Machine-learning estimates, not calculations

cubic ZnTe(100)/trigonal MgCl2(0001) by surrogate r2SCAN+rVV10 -> work of separation 0.2 J/m^2
tetragonal AgGaS2(101)/tetragonal SnF4(001) by surrogate r2SCAN+rVV10 -> work of separation 0.2 J/m^2
K(110) on HfO2(101) (tetragonal zirconia structure) by surrogate r2SCAN+rVV10 (remark: this method failed a lab check: a work of adhesion's change between two substrates) -> work of separation 0.7 J/m^2
Al(001) on HfO2(−111) (baddeleyite structure) by surrogate r2SCAN+rVV10 (remark: this method failed a lab check: a work of adhesion's change between two substrates) -> work of separation 1.2 J/m^2
Os(0001) on MgF2(110) (rutile structure) by surrogate r2SCAN+rVV10 (remark: this method failed a lab check: a work of adhesion's change between two substrates) -> work of separation 0.7 J/m^2
P-3m1 BaMg2P2(0001) on P-3m1 SnSe2(0001) by surrogate r2SCAN+rVV10 -> work of separation 0.5 J/m^2
I4/mmm OsAl2(101) on I-42d ZnSnSb2(110) by surrogate r2SCAN+rVV10 -> work of separation 2 J/m^2
cubic ZrMo2(100)/orthorhombic Cu3Ge(001) by surrogate r2SCAN+rVV10 -> work of separation 3.4 J/m^2
cubic LaRh2(100)/cubic TiRe(111) by surrogate r2SCAN+rVV10 -> work of separation 4.2 J/m^2
hexagonal YCu5(0001)/tetragonal BaHCl(001) by surrogate r2SCAN+rVV10 (remark: this method failed a lab check: work of separation) -> work of separation 0.7 J/m^2
tetragonal PrOBr(001)/cubic ZnFe2O4(100) by surrogate r2SCAN+rVV10 -> work of separation 1.1 J/m^2
TiN(001) in contact with Nb2O5(100) (B-type pentoxide structure) by surrogate r2SCAN+rVV10 (remark: this method failed a lab check: a work of adhesion's change between two substrates) -> work of separation 1.6 J/m^2